Estimates, from a fitted model

For each compound: ML-estimated θ_D [kelvins]; ML-estimated formation enthalpy [eV/at.]
cubic Pt20ZrNi2 (Fd-3m): 250 -0.15
Ga0.1Re3Ge6.9: 430 -0.04
MnPd0.03Cu0.97As: 270 -0.21
Co2Rh15S15: 360 -0.49
Fe2CsP2: 330 -0.57
MnKAsO4: 350 -1.94
GeRh2Nb: 270 -0.59
KN8: 280 0.31
VHgS5: 190 -0.47
SnPtMg2: 270 -0.61
La2Ag2Zn: 170 -0.30
Ni2PrRb: 150 -0.11
cubic In0.29Sn0.71Te (Fm-3m): 190 -0.31
PrYb0.855Sm0.095Sb: 200 -1.07
cubic BMo3 (Pm-3n): 560 -0.25
tetragonal TmPd1.59Si0.41 (I41md): 250 -1.03
Co3K2As3: 250 -0.37
Bi9Co5SrP9: 260 -0.21
Li0.88Nb3O0.3N3.7: 500 -1.30
PdNiCuAl: 400 -0.50
IrSn0.0833Pb0.0833Ge0.1667C0.3333: 270 0.01
SnB2Sb5: 230 0.03
CaZn4Sb12: 220 -0.19
Fe9Mg2Nd: 360 -0.01